orthorhombic HfY₂Ni₄Ge₄ [Immm] by ML-r²SCAN => lowest plasmon 16.7 eV